Estimated by a model fitted to DFT

Crystal & Case & Method & Remark & (3+/2+) defect level above the top of the valence band [eV] \\
\hline
baddeleyite-type HfO$_{2}$ & complex of a substitutional Ti impurity at the Hf site and the vanadium interstitial & surrogate HSE06 & shallow levels aren't counted & 2.5 \\